Machine-learning estimates.

[ML-r²SCAN] CrN3Sr2 (space group Cm), at a temperature of 300 K: isotopically pure lattice thermal conductivity = 5 W m-1 K-1
[ML-r²SCAN] O6SnSr3 (space group P21/c): lattice contribution to the thermal conductivity at 300 K (directional average, single isotope per element, r2SCAN + BTE) = 2.0 W m-1 K-1